Values estimated by a neural network (not calculations)

We ran ML-r2SCAN shifted to the HSE06 gap on Cr8Sc4Na3KO20 in #14 and found that its long-wavelength limit of the optical refractive index n∞ is 2.02.
We ran ML-r2SCAN+rVV10 shifted to the HSE06 gap on CsTm2Cu3Se5 in Cmcm and found that its long-wavelength limit of the optical refractive index n∞ is 2.71.
We ran ML-r2SCAN+U shifted to the HSE06 gap on SrFe(CO3)2 in P-1 and found that its long-wavelength limit of the optical refractive index n∞ is 1.70.
We ran ML-r2SCAN shifted to the HSE06 gap on YWN3 in C2/c and found that its long-wavelength limit of the optical refractive index n∞ is 2.55.
We ran ML-r2SCAN shifted to the HSE06 gap on Rh3NaCs2F12 in #166 and found that its long-wavelength limit of the optical refractive index n∞ is 1.68.
When WMnIn2O8 in #65 is calculated with ML-r2SCAN+U shifted to the HSE06 gap, the long-wavelength limit of the optical refractive index n∞ is 2.31.
When Cr2TlIn3O8 in #164 is calculated with ML-r2SCAN shifted to the HSE06 gap, the long-wavelength limit of the optical refractive index n∞ is 2.20.
We ran ML-r2SCAN shifted to the HSE06 gap on AgCu(SO4)2 in R-3 and found that its long-wavelength limit of the optical refractive index n∞ is 2.64.
When TlPuRbH2I8 in #194 is calculated with ML-r2SCAN+rVV10 shifted to the HSE06 gap, the long-wavelength limit of the optical refractive index n∞ is 2.35.
We ran ML-r2SCAN+rVV10 shifted to the HSE06 gap on C5H12AlN in #14 and found that its long-wavelength limit of the optical refractive index n∞ is 1.597.
We ran ML-r2SCAN shifted to the HSE06 gap on BaRhTaO6 in C2 and found that its long-wavelength limit of the optical refractive index n∞ is 2.30.
We ran ML-r2SCAN+rVV10 shifted to the HSE06 gap on Tl6NbMgI2O6 in #11 and found that its long-wavelength limit of the optical refractive index n∞ is 2.56.
We ran ML-r2SCAN shifted to the HSE06 gap on NbLaO4 in #65 and found that its long-wavelength limit of the optical refractive index n∞ is 2.13.
We ran ML-r2SCAN+rVV10 shifted to the HSE06 gap on PtIrSeIBr8 in #36 and found that its long-wavelength limit of the optical refractive index n∞ is 2.59.
When BNbO4 in I-4 is calculated with ML-r2SCAN+rVV10 shifted to the HSE06 gap, the long-wavelength limit of the optical refractive index n∞ is 1.73.
When PdSrSe2 in #31 is calculated with ML-r2SCAN+rVV10 shifted to the HSE06 gap, the long-wavelength limit of the optical refractive index n∞ is 3.01.
When Pu3CeTe4O20 in #2 is calculated with ML-r2SCAN shifted to the HSE06 gap, the long-wavelength limit of the optical refractive index n∞ is 2.08.
When Tl2ZnF4 in I4/mmm is calculated with ML-r2SCAN shifted to the HSE06 gap, the long-wavelength limit of the optical refractive index n∞ is 1.85.
When Cu4CoSn2S7 in C2 is calculated with ML-r2SCAN shifted to the HSE06 gap, the long-wavelength limit of the optical refractive index n∞ is 3.10.
We ran ML-r2SCAN+rVV10 shifted to the HSE06 gap on CuAl3La3RbK2S11 in #2 and found that its long-wavelength limit of the optical refractive index n∞ is 2.17.
When GaRbP2O7 in #14 is calculated with ML-r2SCAN shifted to the HSE06 gap, the long-wavelength limit of the optical refractive index n∞ is 1.592.
We ran ML-r2SCAN+rVV10 shifted to the HSE06 gap on Ba4P2Te in #141 and found that its long-wavelength limit of the optical refractive index n∞ is 2.53.
When Ag2N4H12SO4 in #114 is calculated with ML-r2SCAN+rVV10 shifted to the HSE06 gap, the long-wavelength limit of the optical refractive index n∞ is 1.68.
We ran ML-r2SCAN shifted to the HSE06 gap on AlNaGe2O6 in #15 and found that its long-wavelength limit of the optical refractive index n∞ is 1.72.
We ran ML-r2SCAN shifted to the HSE06 gap on CsDyGe9Bi2Te3Se11 in #5 and found that its long-wavelength limit of the optical refractive index n∞ is 3.23.
When Bi2Rb3Cl9 in #164 is calculated with ML-r2SCAN shifted to the HSE06 gap + spin-orbit coupling, the long-wavelength limit of the optical refractive index n∞ is 1.92.
When triclinic Mg2B2O5 is calculated with ML-r2SCAN shifted to the HSE06 gap, the long-wavelength limit of the optical refractive index n∞ is 1.61.
We ran ML-r2SCAN shifted to the HSE06 gap on Rb2O2 in #71 and found that its long-wavelength limit of the optical refractive index n∞ is 1.62.
When HfCr3AlSe8 in #160 is calculated with ML-r2SCAN shifted to the HSE06 gap, the long-wavelength limit of the optical refractive index n∞ is 3.07.
When SmTlAs2Se6 in #4 is calculated with ML-r2SCAN+rVV10 shifted to the HSE06 gap, the long-wavelength limit of the optical refractive index n∞ is 2.96.
We ran ML-r2SCAN+rVV10 shifted to the HSE06 gap on ThGa4H12C in #14 and found that its long-wavelength limit of the optical refractive index n∞ is 2.06.
We ran ML-r2SCAN shifted to the HSE06 gap on CaSeO3 in #161 and found that its long-wavelength limit of the optical refractive index n∞ is 1.80.